Compound & Symmetry & Case & Functional & Remark & Result \\
\hline
Y$_{2}$Ir$_{2}$GaAl$_{3}$ intermetallic & P321, No. 150 & - & ML-r2SCAN & - & plasma frequency 3.67 eV \\
TmAu intermetallic & P6$_{3}$/mmc, No. 194 & (10$\bar{1}$0) surface & ML-LDA & - & work function 3.75 eV \\
Au(100)/monolayer BiOBr & - & - & ML-r²SCAN+rVV10 & - & unrelaxed work of separation 0.41 J/m² \\
Ce2NiAs & Amm2 & - & ML-r2SCAN & - & plasma frequency 1.76 eV \\
Cs6PbSe4 & P63mc & - & ML-r²SCAN+rVV10 & - & shear modulus 5.9 GPa \\
zirconium carbide Zr$_{7}$C$_{2}$ & R3m, No. 160 & - & ML-r2SCAN & - & formation energy -0.43 eV per atom \\
orthorhombic HfSi(001)/chalcopyrite CuAlTe$_{2}$(110) & - & - & ML-r²SCAN+rVV10 & this method failed a lab check & work of separation 1.25 J/m² \\
MgS$_{0.4375}$Se$_{0.4375}$Te$_{0.125}$/InAs$_{0.8125}$Sb$_{0.1875}$ heterojunction, pseudomorphic on InP(001) & - & - & ML-HSE06 + SOC & this method failed a lab check & electron barrier from the first layer into the second -1.23 eV \\
titanium palladium antimonide TiPdSb & F$\bar{4}$3m, No. 216 & (100) surface & ML-r2SCAN & - & work function 4.09 eV \\
film of Ti$_{0.9}$In$_{0.1}$O$_{1.95}$ on GaN & - & - & ML-r²SCAN with hybrid band edges & a learned potential made the glass; this method failed a lab check & electron barrier 0.54 eV \\
WRu$_{4}$ intermetallic & P4/mbm, No. 127 & - & ML-r2SCAN & - & bulk modulus 328 GPa \\
CuPd(110) deposited on SiC(110) (zinc blende structure) & - & - & ML-r²SCAN+rVV10 with HSE06 band edges & - & electron barrier 0.79 eV \\
SrAgSn$_{2}$ intermetallic & Cmcm, No. 63 & - & ML-r2SCAN & - & formation energy -0.44 eV per atom \\
amorphous ZrO$_{2}$-WO$_{3}$-Bi$_{2}$O$_{3}$ (molar ratio 52.8:34.8:12.4) & - & - & ML-r²SCAN+rVV10 & a learned potential made the glass & formation energy -2.72 eV/atom \\
KLuP$_{2}$O$_{7}$·2H$_{2}$O & P2$_{1}$/c, No. 14 & - & ML-r2SCAN & - & predicted band gap 5.91 eV \\
amorphous CaO-TiO$_{2}$-HfO$_{2}$ (molar ratio 77:13:10) & - & - & ML-r²SCAN+rVV10 & a learned potential made the glass & Young's modulus 80 GPa \\